Y2FeMoO6 [P21/c, #14] by ML-r2SCAN+U (remark: without LO-TO splitting) => highest zone-center phonon frequency 658 cm⁻¹